{"formula": "amorphous titanium phosphorus scandium oxide (Ti0.63P0.23Sc0.14O2.045)", "xc": "ML-r²SCAN+rVV10", "remark": "a learned potential made the glass", "Young modulus [GPa]": 96}
{"formula": "MgCdHg2S4", "sg": "I-4, no. 82", "case": "temperature: 300", "xc": "ML-r²SCAN+rVV10", "isotopically pure average lattice thermal conductivity at 300 K (r2SCAN, BTE) [W/mK]": 0.73}
{"formula": "NbGa3Ca3Si2O14", "sg": "C2, no. 5", "xc": "ML-HSE06 with spin-orbit coupling where it matters, over all directions", "electron effective mass [m_0]": 1.70}
{"formula": "V2Se9", "sg": "P-1, no. 2", "case": "(01-1) slab, from the bulk band edges", "xc": "ML-DFT-HSE06", "ionization energy [eV]": 5.54}
{"formula": "ZnCoZr3", "sg": "C2/m, no. 12", "xc": "ML-DFT-r2SCAN", "remark": "without LO-TO splitting", "highest Γ-point phonon frequency [cm^-1]": 239}
{"formula": "iridium(111) coating on Ti-terminated Mn5Si3-type pentatitanium trisilicide (0001)", "xc": "ML-r²SCAN+rVV10", "remark": "this method failed a lab check", "W_sep [J/m²]": 5.09}
{"formula": "Ag3YSe3", "sg": "P-31m, no. 162", "case": "(10-11) slab", "xc": "ML-DFT-r2SCAN", "E_surf [J/m²]": 0.33}
{"formula": "LaPb6O7Br", "sg": "Cmcm, no. 63", "case": "neutral O vacancy (VO), O-rich", "xc": "ML-DFT-r2SCAN", "defect formation enthalpy ΔH_f [eV]": 3.69}